A fitted model's guesses for materials that may not exist (not simulated directly):

[ML-r2SCAN+U] LiZnNiF6 (space group P42nm): estimated electronic band gap = 1.07 eV
[ML-DFT-r2SCAN] AlAu5 (space group Cmmm): modulus of elasticity in shear = 21.4 GPa